Estimates, from a fitted model

For each compound: ML-estimated static permittivity; ML-estimated rigidity [GPa]; ML-estimated formation enthalpy [eV/atom]; ML-estimated linear expansion coefficient [10⁻⁶/K]
BaSn2H2S4 is 16.8 13.6 -0.79 18
LaSiSbO6 is 12.4 67 -2.8 5.7
Co2CrO5 [Pbam] is 9.3 40.1 -1.5 11
Ti0.25Zr0.25Hf0.245V0.005Sn0.25O2 [Pbcn] is 27.1 79 -3.2 6.1
CuSr2Ge2O7 is 8.8 36.9 -2.3 9
NbDySr2O6 is 28.8 74 -3.4 9
V4MgNa2O12 is 8.2 30.4 -2.5 12
Zn0.25Be0.75O is 8.1 113 -2.8 7.1